Estimates for ideal, clean interfaces

I4/mcm Ta2Ni(101) on Fddd TiSi2(111) by ML-predicted r²SCAN+rVV10 → work of separation (WoS) 5.4 J m-2